Estimates, from a fitted model

Columns: ML-estimated work function Φ [eV]; ML-estimated melting point [K]; ML-estimated Debye temperature θ_D [K]
Hf2H8C7Se2: 4.66, 800, 247
SnSc$_2$Te$_4$: 4.78, 1400, 208
YbIn$_9$Pb$_6$: 3.96, 530, 128
Zn$_{0.75}$Fe$_{0.25}$S: 4.98, 1700, 328
GaC$_6$: 4.85, 1600, 598
GdCu$_4$Ir$_6$O$_{21}$: 5.88, 1400, 399
BaCu3Fe6Ge7Sr: 3.66, 1300, 343
LaB5.274O0.586: 3.20, 2800, 750
Cs$_{0.8}$Ir$_{0.2}$Fe$_2$As$_2$: 1.78, 1300, 248
LaS3: 4.75, 1400, 282
RbFe$_2$P$_2$: 1.36, 1400, 331
Sr$_{0.7}$La$_{0.3}$B$_6$: 2.53, 2800, 825
Nb$_2$Cl$_2$O$_2$F$_{11}$: 6.37, 380, 195
MnAsS$_3$: 5.37, 930, 251
Bi0.49Sn0.51: 4.27, 520, 145
CoPdS2: 5.13, 1400, 352